Estimates, from a fitted model

# ML-estimated Young's modulus [GPa]; ML-estimated linear thermal expansion coefficient [ppm/°C]; ML-estimated Debye temperature Θ_D [kelvin]; ML-estimated formation enthalpy [eV per atom]
Nb6AlSiC4, 318 8.4 551 -0.64
Y1.74Cr1.26, 53 12.7 224 0.02
Cu2Ga0.06Ge0.94Se3, 56 9.6 240 -0.31
Ta0.33Fe0.268Zn0.067Al0.335, 255 9.9 413 -0.33
Ti2V3C2N3 (Fm-3m, cubic), 434 8.0 791 -1.18
Pt2Hf3, 145 8.7 197 -0.94
Ce2SnC (P6_3/mmc, hexagonal), 86 11.2 225 -0.64
K2BiBr5O15, 32.1 37.6 218 -0.43
Fe0.55Co1.45B, 299 10.2 578 -0.29
Mn0.4Ta1.6C0.92, 342 7.4 396 -0.53
Zr1.98Hf0.02Cr4Si5, 265 10.5 567 -0.56
Dy0.22Ti0.54Nb0.144V0.096C, 364 8.4 680 -0.76
Ba0.92Ni4Sb10.4Sn1.6, 108 13.3 253 -0.31
Cr4Hg3.42Sb8.58, 70 13.4 186 -0.09
TlB4N4H2 (C2/c, monoclinic), 54 16.8 303 -0.74
B2PtC2, 248 7.4 501 -0.02